Machine-learning estimates, not calculations

{"compound": "diamond cubic Si", "space_group": "Fd-3m", "system": "one Cl atom in an interstitial position with Ca at a site normally held by Si as its nearest neighbour", "method": "ML-HSE06", "binding energy (positive if they attract) (Ca_Si(-1) + Cl_i(+1) → Ca_Si–Cl_i(0)) [eV]": 1.38}
{"compound": "polar orthorhombic HfO2", "system": "first-neighbour pair formed by Lu occupying one Hf site and a single C atom replacing O", "method": "surrogate HSE06", "binding energy of the +3 complex [eV]": 0.89}